Predictions of a model fitted to DFT

With ML-r2SCAN+rVV10, we obtain for the Al (111)/ML GeS contact an unrelaxed separation energy per unit area of 0.58 J/m^2.
Calculations on the H_i defect in Cd2CoO6Ta (Fm-3m) (optimal growth conditions for forming the defect) with ML-r2SCAN with HSE06 band edges (remark: further charges may be stable) yield an E_form (EF at midgap) of 0.60 eV.